Within ML-r2SCAN shifted to the HSE06 gap, monoclinic FrSiO2F (P2_1/m) is found to have an Abbe coefficient of 74. S-P-In-Sb glass (23 at.% P, 21 at.% In and 11 at.% Sb, balance S) was studied in ML-r2SCAN+rVV10 (remark: a learned potential made the glass), where its ⟨CN⟩ equals 3.2.